Calculated results with some random noise added

monoclinic ZrO2 (space group P21/c), Si_Zr substitutional defect paired with a single O vacancy at nearest-neighbour distance | approximate HSE06 | binding energy of the neutral pair: 0.72 eV
fluorite CaF2, complex of F at an interstitial site and F at an interstitial site at nearest-neighbour separation | approximate HSE06 | binding energy for E_F pinned at the conduction band's bottom: -0.28 eV
4H-SiC (space group P63mc), missing Si atom paired with a V_Si vacancy | approximate HSE06 (remark: v_Si–v_Si(-4) can rearrange into a lower defect; v_Si–v_Si(-4) may not be converged; v_Si can rearrange into a lower defect) | association energy for v_Si(-2) + v_Si(-2) → v_Si–v_Si(-4): -1.8 eV
α-quartz SiO2, Hf_Si-N_O pair | approximate HSE06 (remark: the host may rearrange around Hf_Si–N_O(+4); Hf_Si–N_O(+4) may not be converged) | binding energy associated with Hf_Si(0) + N_O(+1) + 3 h⁺ → Hf_Si–N_O(+4): 1.76 eV